1. SrNaSeF [P4/nmm]: ML-r2SCAN shifted to the HSE06 gap refractive index at 589 nm (across c) 2.01